Estimated by a model fitted to DFT

Formula; Method; Interfacial work of separation [J m-2]
face-centered cubic Al(111) covered by tetragonal Nb5Si3(110); ML-predicted r2SCAN+rVV10; 3.26